ML-r2SCAN gives Y35ScMo6O72 in P1 a maximum TSM electromechanical coupling k² of 1.8 %.
ML-r2SCAN gives Nb2Zn2InSb in I-42d a bulk modulus divided by modulus of rigidity of 1.93.
ML-r2SCAN+U predicts that Cu3MnScHfO6 in P6322 has a Young's modulus of 118 GPa.
ML-r2SCAN shifted to the HSE06 gap predicts that Li2BeO2 in Immm has a direct absorption onset at α = 1 μm⁻¹ of 7.50 eV.